Formula & Symmetry & Method & Hole effective mass mh* [m_e] \\
\hline
Ba2NaSn2P11 & #1 & ML-r2SCAN+rVV10 & 1.19 \\